ML estimates for possibly hypothetical materials (not calculations).

amorphous Al0.64La0.17Si0.15Ti0.04O1.59
functional: ML-r2SCAN
remark: a learned potential made the glass
predicted bandgap with tail states: 3.59 eV

amorphous germanium titanium oxynitride (Ge0.84Ti0.16O1.634N0.244)
functional: ML-HSE06
remark: a learned potential made the glass
predicted bandgap with tail states: 3.73 eV

amorphous Se0.61Ge0.3Si0.09
functional: ML-r2SCAN+D3
remark: a learned potential made the glass
predicted energy gap excluding band tails: 1.75 eV

amorphous Se0.25Te0.24Sb0.19Ga0.17S0.15
functional: ML-HSE06
remark: a learned potential made the glass
predicted energy gap excluding band tails: 1.74 eV

amorphous Pt0.4S0.36Sb0.14Si0.06Te0.04
functional: ML-HSE06
remark: a learned potential made the glass
predicted energy gap excluding band tails: 2.33 eV

amorphous Sb34As9Se57
functional: ML-r2SCAN+D3
remark: a learned potential made the glass
predicted energy gap excluding band tails: 1.46 eV

amorphous Ge0.52Se0.48
functional: ML-HSE06
remark: a learned potential made the glass
predicted energy gap excluding band tails: 1.76 eV

amorphous Mg0.41Al0.35Si0.24O1.42
functional: ML-r2SCAN
remark: a learned potential made the glass
predicted bandgap with tail states: 4.04 eV